At the ML-DFT-r2SCAN level, crystalline Cr3Hf on amorphous HfO2 (remark: a learned potential made the glass) shows a work of separation W<sub>sep</sub> without relaxation of 3.8 J/m^2.
According to ML-r2SCAN with HSE06's shift, amorphous 83.5Ta<sub>2</sub>O<sub>5</sub>·12.8SiO<sub>2</sub>·3.7MgO (remark: a learned potential made the glass; this method failed a lab check) has a predicted Tauc gap of 4.7 eV.
At the ML-DFT-r2SCAN level, SmIrNi in P4/nmm (remark: 4f levels left out) shows a predicted band gap of 0.0 eV.
At the ML-r2SCAN+rVV10 with HSE06 band edges level, Al<sub>3</sub>Sc(111) bonded to Sr-terminated SrHfO<sub>3</sub>(101) (orthorhombic perovskite structure) shows a φ<sub>Bn</sub> of 1.7 eV.
According to ML-r2SCAN with HSE06 band edges, Sn on the Sb site (Sn<sub>Sb</sub>) in orthorhombic magnesium antimonide (MgSb) in Pbca (in the growth that favours it most) (remark: further charges may be stable) has a defect formation energy with E<sub>F</sub> halfway between the VBM and CBM of 0.8 eV.
At the ML-r2SCAN+rVV10 with HSE06 band edges level, P63/mmc C(0001) on P21/m ZrSe3(001) (remark: this method failed a lab check) shows a φ<sub>Bn</sub> of 0.2 eV.
According to ML-r2SCAN with HSE06 band edges, Ti<sub>3</sub>AlC<sub>2</sub> deposited on diamond(111) (remark: this method failed a lab check) has a φ<sub>Bn</sub> of 4.5 eV.
According to an ML model of a dielectric-dependent hybrid + spin-orbit coupling, the BiAlxSc1−xO3 (x = 0.25)/CaHfxTi1−xO3 (x = 0.5) heterojunction on BiAl0.25Sc0.75O3(001) (remark: this method failed a lab check) has an electron barrier from BiAl<sub>0.25</sub>Sc<sub>0.75</sub>O<sub>3</sub> into CaHf<sub>0.5</sub>Ti<sub>0.5</sub>O<sub>3</sub> of 0.3 eV.
At the ML-DFT-r2SCAN level, the (130) surface of Ti3PbN in Cmcm shows a vacuum work function of 3.9 eV.
According to ML-DFT-r2SCAN, monoclinic lead oxide (Pb<sub>3</sub>O<sub>2</sub>) in Cc has a formation enthalpy of -0.9 eV/atom.
According to ML-r2SCAN with HSE06 band edges, TaPd<sub>2</sub> deposited on ZnO(10-10) (remark: this method failed a lab check) has a φ<sub>Bn</sub> of -0.2 eV.
At the ML-r2SCAN+rVV10 level, bilayer NbTe2 (remark: this method failed a lab check) shows a work of separation W<sub>sep</sub> of 0.45 J/m^2.